Estimates from a network trained on simulations for real and hypothetical materials (not simulated directly):

- Ni3SnTe4 (space group R3m, #160): ML-r²SCAN+rVV10 plasma frequency 3.4 eV
- Mg2ZnNi5Pt2 (space group P-3m1, #164): ML-r²SCAN plasma frequency 4.3 eV
- TiNiCuSn (space group I-4m2, #119): ML-r²SCAN plasma frequency 3.3 eV
- LaTi24Al6Ag2 (space group Pmm2, #25): ML-r²SCAN plasma frequency 1.6 eV
- copper thiochromite (space group Fd-3m, #227): ML-r²SCAN plasma frequency 2.0 eV
- CaLaIrGe2 (space group C2/m, #12): ML-r²SCAN plasma frequency 2.5 eV
- Mg2In5Ni4Pd4Se5 (space group C2/m, #12): ML-r²SCAN plasma frequency 2.7 eV
- Mo3Cu (space group P6_3/mmc, #194): ML-r²SCAN, from the Fermi surface mean intraband plasma frequency 5.3 eV
- Y3Ni7Ga2 (space group R-3m, #166): ML-r²SCAN plasma frequency 3.0 eV
- HfMo (space group Pm-3m): ML-r²SCAN plasma frequency 8.1 eV
- Sc2Pt5Ni5 (space group Pmmm): ML-r²SCAN plasma frequency 4.3 eV
- Rh2Sn2Sb (space group P2_1/m, #11): ML-r²SCAN plasma frequency 3.9 eV
- Co2AgOs6Pd3 (space group Immm, #71): ML-r²SCAN plasma frequency 4.0 eV
- La4Ag3SbAs2Se4 (space group P2/m, #10): ML-r²SCAN+rVV10 plasma frequency 1.6 eV
- Hf3BaPd3 (space group C2/m): ML-r²SCAN plasma frequency 2.4 eV
- TaZn6Ni5 (space group Cmmm, #65): ML-r²SCAN plasma frequency 3.7 eV